Estimated by a model fitted to DFT

crystal  functional  work of separation W_sep [J/m²]
P21 AsS2(100) on C2/m As2Te3(100)  surrogate r²SCAN+rVV10  0.31
film of V2GaC(0001) on TiSi2(111) (Fddd)  surrogate r²SCAN+rVV10  4.04